Estimates, from a fitted model

# ML-estimated ε_∞; ML-estimated bulk modulus [GPa]; ML-estimated energy gap [electron-volts]; ML-estimated volume per atom [Å³]
Zn2TeCl8 3.3 13.5 3.86 27.9
Pm-3m TlFeF3 3.0 76 3.76 14.73
BiGa3(BS3)4 (R32, no. 155) 5.9 33.2 2.34 20.5
CsScO2 3.5 68 4.90 18.71
AgLi2PO4 2.8 75 4.15 11.08
BiNbGeO5 5.6 93 2.83 13.61
TbCaO3 4.0 126 4.76 13.84
ZrMn2P12 17 114 0.17 15.54
TeNCl 5.3 16.8 2.57 24.5
Au0.74In0.26N 12 105 0.86 14.81
Ag2PbBr4 5.0 22.0 2.59 28.8
Cu1.94Ni0.06O 6.9 115 2.33 12.75
Zn0.1Hg0.9Se 11 55 0.51 27.6
FeLi0.2H0.8O2 4.8 132 2.15 8.89
Se2Br 6.9 13.1 1.88 29.6
K2EuSb 7.8 15.8 0.96 40.9
AlCl3O12 2.5 23.2 8.18 13.34
NdB2ClO4 3.2 85 6.16 13.06
NdZn2SbO6 3.9 153 3.65 12.31
Ba2Mg2Co12O22 5.5 138 1.24 11.00
Li16Pt5O18 4.4 89 2.31 9.29
V4SnS8 13 77 0.24 18.09
RePH4O4 2.9 23.7 5.00 10.64
SnAs2S6 7.0 18.9 2.08 23.7
NiZn7O12 4.9 161 2.49 10.72
PbZr0.37Ti0.63O3 5.8 85 3.69 13.38
Ga3HO17Ru6 9 201 0.81 10.41
PH6OK3 (Pbca, no. 61) 2.8 13.3 3.91 15.75
Be2SnSiP4 9 91 1.79 18.10
BrN 3.7 7.5 3.26 28.0
Al0.41In0.0225C0.0075Ga0.56N 4.6 197 4.13 11.14
Mg0.7Hg0.3Cr2S4 7.0 93 1.58 18.67